ML-r2SCAN predicts that amorphous La58Si42 oxynitride with 17% N (remark: a learned potential made the glass) has a formation energy of -3.08 eV per atom.

ML-r²SCAN+D3 gives amorphous GeAsSbS (atomic ratio Ge:As:Sb:S = 12:17:42:29) (remark: a learned potential made the glass) a formation energy of -0.04 eV per atom.

ML-r²SCAN+D3 predicts that amorphous GeTeS (atomic ratio Ge:Te:S = 14:43:43) (remark: a learned potential made the glass) has a formation energy of -0.04 eV per atom.

ML-r²SCAN+D3 gives amorphous GaSiTeSe (atomic ratio Ga:Si:Te:Se = 10:6:55:29) (remark: a learned potential made the glass) a formation energy of -0.11 eV per atom.

ML-r²SCAN+D3 gives amorphous Si14Ge18Sb17Te29S22 (remark: a learned potential made the glass) a formation energy of -0.13 eV per atom.

ML-r2SCAN predicts that amorphous Si–Y–O–N (28.6 at.% Si, 10.1 at.% Y, 39.2 at.% O and 22.1 at.% N) (remark: a learned potential made the glass) has a formation energy of -2.40 eV per atom.

ML-r2SCAN predicts that amorphous Si–Ta–Sc–O (14.2 at.% Si, 10.2 at.% Ta, 8.6 at.% Sc and 66.9 at.% O) (remark: a learned potential made the glass) has a formation energy of -3.10 eV per atom.

ML-r2SCAN predicts that amorphous Al–Si–La–O (15.8 at.% Al, 16.2 at.% Si, 4.8 at.% La and 63.2 at.% O) (remark: a learned potential made the glass) has a formation energy of -3.12 eV per atom.

ML-r²SCAN+D3 gives amorphous Te12Si12S76 (remark: a learned potential made the glass) a formation energy of -0.19 eV per atom.

ML-r²SCAN+D3 predicts that amorphous GaSe (atomic ratio Ga:Se = 47:53) (remark: a learned potential made the glass) has a formation energy of -0.63 eV per atom.

ML-r²SCAN+D3 gives amorphous Si0.19Sb0.24Te0.57 (remark: a learned potential made the glass) a formation energy of 0.02 eV per atom.

ML-r²SCAN+D3 gives amorphous GeSbSe (atomic ratio Ge:Sb:Se = 7:12:81) (remark: a learned potential made the glass) a formation energy of -0.03 eV per atom.

ML-r²SCAN+D3 predicts that amorphous GeSbTeSe (atomic ratio Ge:Sb:Te:Se = 18:14:13:55) (remark: a learned potential made the glass) has a formation energy of -0.14 eV per atom.

ML-r²SCAN+D3 gives amorphous As31Ge14Sb4Se51 (remark: a learned potential made the glass) a formation energy of -0.07 eV per atom.

ML-r2SCAN predicts that amorphous Si55Tb27La18 oxynitride with 21% N (remark: a learned potential made the glass) has a formation energy of -2.81 eV per atom.

ML-r2SCAN predicts that amorphous As58Ta29Ti13 oxynitride with 22% N (remark: a learned potential made the glass) has a formation energy of -1.98 eV per atom.